ML estimates for materials that may not exist:

Q: What does ML-r²SCAN give for Sc2Hf5N8 in Immm?
A: The ρ(300 K) is 20 μΩ-cm.